{"formula": "SnS (100) (Pnma)/Ta3N5 (110) (Cmcm) interface", "xc": "ML-r2SCAN+rVV10", "remark": "this method failed a lab check", "work of interfacial separation [J/m2]": 0.7}
{"formula": "Fe (110)/1L-SnO contact", "xc": "ML-r2SCAN+rVV10", "unrelaxed W_sep [J/m2]": 1.7}
{"formula": "TaCo6SO12", "sg": "P-1, no. 2", "xc": "ML-r2SCAN+U", "E_form [eV atom⁻¹]": -1.6}
{"formula": "Mn2Cu18GeRh3(0 2 3)", "sg": "Cmcm, no. 63", "xc": "ML-DFT (r2SCAN)", "WF [eV]": 4.7}
{"formula": "Hf2Sc2Bi3", "sg": "P31m, no. 157", "xc": "ML-HSE06 with spin-orbit coupling", "estimated Eg [eV]": 0.0}
{"formula": "Ho4CdS7", "sg": "Cm, no. 8", "case": "Ho–S antisite pair, charge: 0", "xc": "ML-r2SCAN+rVV10", "site-exchange energy for two neighboring atoms [eV]": 6.8}
{"formula": "Sr3MgNb2O9", "sg": "P-3m1", "case": "(01-12) surface, from the bulk band edges", "xc": "ML-hybrid DFT (HSE06)", "ionization potential (IP) [eV]": 6.6}
{"formula": "CdMgSe (6.25% Cd)/InP heterojunction on InP(001)", "xc": "ML-HSE06 + SOC", "remark": "this method failed a lab check", "CBO (second layer − the first layer) [eV]": -0.7}